A fitted model's guesses for materials that may not exist.

With ML-DFT-r2SCAN, we obtain for the neutral point defect Vac_Ge in Ag3Ge [C2/m] (Ge-rich conditions) an E_f of 0.42 eV.
Calculations on amorphous SiO2/HfO2 with a mixed-oxide dipole layer (50% In, 50% Mg) with ML-DFT-r2SCAN (remark: a learned potential made the glass; this method failed a lab check; the HfO2 is largely crystalline) yield a change in threshold voltage of -0.270 V.
With an ML model of a dielectric-dependent hybrid with spin–orbit coupling, we obtain for the β-Ga2O3–β-Al0.75In0.5Ga0.75O3 heterointerface, coherently strained to (−201)-oriented β-Al0.25Ga1.75O3 (remark: this method failed a lab check) a valence band step from β-Al0.75In0.5Ga0.75O3 to β-Ga2O3 of -0.32 eV.
Calculations on the MgSe–Zn0.625Mg0.375Se heterointerface, coherently strained to (001)-oriented GaP0.5Sb0.5 with ML-HSE06 with spin–orbit coupling (remark: this method failed a lab check) yield a valence band step from Zn0.625Mg0.375Se to MgSe of -0.54 eV.